Machine-learning estimates, not calculations

According to estimated r2SCAN+rVV10, a film of VTc(111) on HgIn(01-12) has a work of separation of 2.91 J/m².
According to estimated r2SCAN+rVV10, a film of Nb3Si2(100) on Al(111) has a work of separation of 3.3 J/m².
According to estimated r2SCAN+rVV10, a film of NbRu(101) on Cu(100) has a work of separation of 3.97 J/m².
At the estimated r2SCAN+rVV10 level, a film of BaZrO3(110) on MgRh2O4(100) shows a work of separation of 2.67 J/m².
At the estimated r2SCAN+rVV10 level, a film of Ru7B3(0001) on YH2(111) shows a work of separation of 3.5 J/m².
At the estimated r2SCAN+rVV10 level, a film of Rh(110) on In(110) shows a work of separation of 3.55 J/m².
At the estimated r2SCAN+rVV10 level, a film of NdCd(100) on tetragonal MoO2(001) shows a work of separation of 3.38 J/m².
According to estimated r2SCAN+rVV10, a film of ZrGe2(010) on Ni2Ge(001) has a work of separation of 3.9 J/m².